A fitted model's guesses for materials that may not exist (not simulated directly).

Crystal, Symmetry, Case, Method, Remark, Result
cubic platinum (Pt), "Fm-3m, no. 225", Al at infinite dilution, ML-r²SCAN, -, solution enthalpy referenced to the pure solute element -2.96 eV
tetragonal GaAlSb₂, "P4₂/mnm, no. 136", -, ML-r²SCAN, -, direction-averaged phonon thermal conductivity of the isotopically pure crystal at 300 K from the Boltzmann transport equation with r2SCAN 20.7 W/mK
triclinic NiAsO₃, "P1, no. 1", -, ML-r²SCAN+U, without LO-TO splitting, maximum zone-center phonon frequency (no LO-TO splitting) 839 cm-1
BaS₃ (100) (P-42₁m)/CdSe (11-20) (P6₃mc) heterojunction, -, -, ML-r²SCAN+rVV10 with HSE06 band edges, -, VBO (film − the substrate) -0.06 eV